ML-r2SCAN predicts that monoclinic Sr2Ru2Ge2C (C2/m) has a plasma frequency of 3.10 eV. ML-r²SCAN+rVV10 predicts that rhombohedral Al2O3 (0001) covered by rock-salt PaN (100), coincidence cell 2 (remark: this method failed a lab check) has an ideal work of separation of 1.71 J m⁻². ML-r²SCAN+rVV10 gives the Sc–Tl antisite pair in orthorhombic TlBeScS3 (Cmcm) (charge: 0) a swap energy ΔE_swap for two nearby atoms of 2.68 eV. ML-r²SCAN and r²SCAN+rVV10 gives CaLiBiSe3 (P21/c) a static εr of 32.5. ML-r2SCAN predicts that hexagonal Y3MgAlS7 (P63) has an estimated energy band gap of 2.83 eV. ML-r²SCAN+rVV10 predicts that glassy 93TiO2·7Ta2O5 (remark: a learned potential made the glass) has an elastic modulus (E) of 119 GPa. ML-r²SCAN with HSE06 band edges predicts that W on V's site in Ag2CuVTe4 (P-42m) (in the growth that favours it most) (remark: further charges may be stable) has a formation energy with the Fermi level at midgap of 1.03 eV. ML-r2SCAN gives the (111) surface of Ti2NiRu (P4/mmm) a WF of 4.12 eV. ML-r²SCAN with HSE06 band edges gives Vac_Hf in tetragonal ordered PbHf0.25Ti0.75O3 (I4mm) (at the chemical potential limit most favorable to the defect) (remark: further charges may be stable) a formation energy with the Fermi level at midgap of 0.29 eV. ML-r2SCAN gives glassy 79HfO2·19MgO·2SiO2 (remark: a learned potential made the glass) a zero-frequency dielectric constant of 17.8. ML-r²SCAN+rVV10 gives rhombohedral KNdS2 (10-14) covered by L12 HfIr3 (100) (remark: this method failed a lab check) an ideal work of separation of 1.91 J m⁻². ML-r²SCAN+U gives Ca2ScWO6 (Pmna) (remark: without LO-TO splitting) a highest Γ-point phonon frequency of 822 cm^-1. ML-r²SCAN+rVV10 with HSE06 band edges predicts that ML GaSe supported on NiSi2 (110) (remark: this method failed a lab check) has an electron barrier height of 1.31 eV. ML-r2SCAN predicts that tetragonal HfP2O6 (P42/m) has an effective mass of holes of 1.83 m0. ML-r²SCAN+rVV10 predicts that dilute N_C in hexagonal C (P63/mmc) has a solution energy E_sol (elemental solute reference) of 1.02 eV. ML-r2SCAN gives monoclinic Mg5Zn2Ga5 (C2/m) a plasma frequency of 6.53 eV. ML-r²SCAN+rVV10 with HSE06 band edges predicts that Vac_Ca in tetragonal CaPr2Te4 (I-42d) (at the chemical potential limit most favorable to the defect) (remark: further charges may be stable) has a formation energy with the Fermi level at midgap of 0.38 eV. ML-r2SCAN gives trigonal Pt2Ti5N4 (P-3m1) a bulk modulus B of 249 GPa. ML-r²SCAN+rVV10 with HSE06 band edges gives Te_Sb in cubic CsK2Sb (at the chemical potential limit most favorable to the defect) (remark: further charges may be stable) a formation energy with the Fermi level at midgap of 0.30 eV. ML-r²SCAN+rVV10 gives Pmmn RuB2(110) on R-3c Al2O3(0001) (remark: this method failed a lab check) an ideal work of separation of 1.22 J m⁻². ML-r²SCAN+rVV10 predicts that glassy Pb27Ga16S57 (remark: a learned potential made the glass) has an elastic modulus (E) of 26.5 GPa. ML-r2SCAN gives a ScSi contact to CdZnTe2 (110) an interfacial energy per unit area (γ_int) of 0.13 J m⁻². ML-r2SCAN predicts that neutral Vac_Pt in cubic PtSnRh4S8 (F-43m) (at the Pt-rich extreme) has a formation energy E_f of 0.40 eV. ML-r2SCAN predicts that the cubic Ni3PtN (1 1 0) surface (Pm-3m) has a surface energy γ of 2.04 J m⁻².